Surrogate-model predictions for real and hypothetical materials

When the In0.5Al0.375Ga0.125As–Al0.5Ga0.5As0.4375Sb0.5625 heterointerface, (110) orientation, at the in-plane lattice constant of InP is calculated with ML-HSE06 + SOC (remark: this method failed a lab check), the VBO (first layer − the second layer) is -0.46 eV. When the In0.1875Ga0.8125As0.25Sb0.75–GaSb0.9375As0.0625 heterointerface, (110) orientation, at the in-plane lattice constant of InP is calculated with ML-HSE06 + SOC (remark: this method failed a lab check), the VBO (first layer − the second layer) is -0.09 eV. When the Cd0.4375Zn0.5625Se–Zn0.75Mg0.25S0.5Se0.5 heterointerface, (001) orientation, at the in-plane lattice constant of Zn0.6875Cd0.3125Se is calculated with ML-HSE06 + SOC (remark: this method failed a lab check), the VBO (first layer − the second layer) is 0.35 eV. We ran ML-HSE06 + SOC on the InSb0.625As0.375–In0.3125Al0.3125Ga0.375P heterointerface, (001) orientation, at the in-plane lattice constant of InP (remark: this method failed a lab check) and found that its VBO (first layer − the second layer) is 1.17 eV. When AlAs0.3125P0.6875/Ge on GaAs(001) is calculated with ML-HSE06 + SOC (remark: this method failed a lab check), the VBO (first layer − the second layer) is -1.43 eV. We ran ML-HSE06 + SOC on In0.3125Ga0.6875As0.3125Sb0.6875/GaAs0.5Sb0.5 on GaSb(110) (remark: this method failed a lab check) and found that its VBO (first layer − the second layer) is 0.03 eV. We ran ML-HSE06 + SOC on the Ge0.90625Si0.09375–MgS heterointerface, (110) orientation, at the in-plane lattice constant of Sn (remark: this method failed a lab check) and found that its VBO (first layer − the second layer) is 2.53 eV. We ran ML-HSE06 + SOC on GaAs0.3125P0.6875/InP on InP(001) (remark: this method failed a lab check) and found that its VBO (first layer − the second layer) is 0.47 eV. When the Mg0.75Zn0.25S–In0.5Al0.5As0.375P0.625 heterointerface, (001) orientation, at the in-plane lattice constant of GaAs is calculated with ML-HSE06 + SOC (remark: this method failed a lab check), the VBO (first layer − the second layer) is -1.87 eV. When the AlSb0.25As0.75–GaSb heterointerface, (001) orientation, at the in-plane lattice constant of Al0.0625Ga0.9375As is calculated with ML-HSE06 + SOC (remark: this method failed a lab check), the VBO (first layer − the second layer) is -1.23 eV. We ran ML-HSE06 + SOC on Si0.53125Ge0.4375Sn0.03125/Al0.125Ga0.875As on InP(001) (remark: this method failed a lab check) and found that its VBO (first layer − the second layer) is 0.25 eV. When the ZnTe0.3125Se0.6875–In0.5625Al0.3125Ga0.125As heterointerface, (001) orientation, at the in-plane lattice constant of MgSe is calculated with ML-HSE06 + SOC (remark: this method failed a lab check), the VBO (first layer − the second layer) is -0.27 eV. We ran ML-HSE06 + SOC on the Mg0.8125Hg0.1875S–AlAs heterointerface, (110) orientation, at the in-plane lattice constant of Al0.6875Ga0.3125P0.625Sb0.375 (remark: this method failed a lab check) and found that its VBO (first layer − the second layer) is -1.56 eV. We ran ML-HSE06 + SOC on In0.25Ga0.75As0.8125P0.1875/In0.375Ga0.625P on GaAs(001) (remark: this method failed a lab check) and found that its VBO (first layer − the second layer) is 0.44 eV. When the Al0.3125Ga0.6875As0.8125Sb0.1875–In0.75Al0.25As0.875Sb0.125 heterointerface, (001) orientation, at the in-plane lattice constant of In0.425Ga0.575As is calculated with ML-HSE06 + SOC (remark: this method failed a lab check), the VBO (first layer − the second layer) is -0.08 eV. When In0.9375Ga0.0625As/AlAs on GaAs(001) is calculated with ML-HSE06 + SOC (remark: this method failed a lab check), the VBO (first layer − the second layer) is 0.87 eV. We ran ML-HSE06 + SOC on the GaP0.625As0.375–Ge heterointerface, (110) orientation, at the in-plane lattice constant of GaAs (remark: this method failed a lab check) and found that its VBO (first layer − the second layer) is -0.77 eV. We ran ML-HSE06 + SOC on the In0.4375Ga0.5625As0.0625P0.9375–Hg0.4375Zn0.25Mg0.3125Se heterointerface, (001) orientation, at the in-plane lattice constant of InAs (remark: this method failed a lab check) and found that its VBO (first layer − the second layer) is 0.55 eV. We ran ML-HSE06 + SOC on the In0.875Al0.125As0.8125Sb0.1875–InP heterointerface, (001) orientation, at the in-plane lattice constant of In0.75Al0.25As (remark: this method failed a lab check) and found that its VBO (first layer − the second layer) is 0.59 eV. When the CdS–In0.6875Al0.3125As0.3125P0.6875 heterointerface, (110) orientation, at the in-plane lattice constant of Zn0.9375Mg0.0625Te is calculated with ML-HSE06 + SOC (remark: this method failed a lab check), the VBO (first layer − the second layer) is -1.00 eV. When the ZnSe–In0.1875Al0.0625Ga0.75As heterointerface, (001) orientation, at the in-plane lattice constant of GaAs0.375P0.625 is calculated with ML-HSE06 + SOC (remark: this method failed a lab check), the VBO (first layer − the second layer) is -0.99 eV. We ran ML-HSE06 + SOC on the In0.0625Al0.9375As0.3125Sb0.6875–Al0.625In0.375P heterointerface, (001) orientation, at the in-plane lattice constant of InP (remark: this method failed a lab check) and found that its VBO (first layer − the second layer) is 0.81 eV. When the In0.625Ga0.375As0.75P0.25–Ga0.3125In0.6875P heterointerface, (001) orientation, at the in-plane lattice constant of GaAs is calculated with ML-HSE06 + SOC (remark: this method failed a lab check), the VBO (first layer − the second layer) is 0.49 eV. When ZnSe/In0.125Al0.6875Ga0.1875As0.5625Sb0.4375 on GaAs(001) is calculated with ML-HSE06 + SOC (remark: this method failed a lab check), the VBO (first layer − the second layer) is -1.34 eV. When the Ga0.8125Al0.1875N–Al0.75In0.25N heterointerface, (10−10) orientation, at the in-plane lattice constant of ZnO is calculated with ML-HSE06 + SOC (remark: this method failed a lab check), the VBO (first layer − the second layer) is 0.12 eV. We ran ML-HSE06 + SOC on the Ge0.21875Si0.78125–Si heterointerface, (110) orientation, at the in-plane lattice constant of Ge (remark: this method failed a lab check) and found that its VBO (first layer − the second layer) is 0.11 eV. When the In0.625Ga0.375As0.875P0.125–Al0.9375In0.0625As heterointerface, (001) orientation, at the in-plane lattice constant of InP is calculated with ML-HSE06 + SOC (remark: this method failed a lab check), the VBO (first layer − the second layer) is 0.33 eV. We ran ML-HSE06 + SOC on the Al0.4375Ga0.5625As0.0625Sb0.9375–MgTe heterointerface, (001) orientation, at the in-plane lattice constant of In0.375Ga0.625Sb (remark: this method failed a lab check) and found that its VBO (first layer − the second layer) is 1.42 eV. We ran ML-HSE06 + SOC on the Ge0.40625Si0.59375–GaP0.0625Sb0.9375 heterointerface, (001) orientation, at the in-plane lattice constant of Si0.25Ge0.75 (remark: this method failed a lab check) and found that its VBO (first layer − the second layer) is -0.87 eV. We ran ML-HSE06 + SOC on the In0.3125Ga0.6875P0.125Sb0.875–Al0.25In0.75As heterointerface, (001) orientation, at the in-plane lattice constant of GaSb (remark: this method failed a lab check) and found that its VBO (first layer − the second layer) is 0.61 eV. When the AlSb0.125As0.875–Mg0.625Hg0.375S heterointerface, (001) orientation, at the in-plane lattice constant of In0.375Al0.625As is calculated with ML-HSE06 + SOC (remark: this method failed a lab check), the VBO (first layer − the second layer) is 1.30 eV. We ran ML-HSE06 + SOC on In0.4375Al0.5625As0.625Sb0.375/InAs on GaSb(001) (remark: this method failed a lab check) and found that its VBO (first layer − the second layer) is 0.10 eV.